Estimates, from a fitted model

# ML-estimated average atomic volume [Å^3]; ML-estimated highest zone-centre phonon frequency [cm⁻¹]
TlO (space group R-3m) 17.51, 434
BaSrB5H2ClO10 11.29, 2380
MgCr2Ge2Rh3 13.92, 315
KNaSnO3 15.26, 658
Ni7H9SrCl2N 10.24, 1824
tantalum(IV) bromide 29.3, 279
Co7Dy3La2 18.47, 254
SrLa2ZnSe5 26.0, 244
Sr3Tl4O9 15.08, 555
Ba2P2H10SiBr2O11 12.63, 2939
AsTeI 32.0, 220
Pt0.48Pd0.52 14.84, 207
Li2Ta2BeCl14 24.5, 554
RbHo(WO4)2 13.49, 929
Ba2Pd(NF)2 18.29, 774
S2O5 16.01, 1385
Ca6Al3CrF24 12.98, 665
Cu1.728Zn0.192O0.78N0.3 12.20, 739
NiB2S4O16 11.71, 1511
V2NiP2 12.52, 469
Ca3BeGeN4 13.24, 910
LiRb3O2 21.7, 416
SmCd0.4V0.6 24.7, 196
K2BaC4O4 16.26, 1900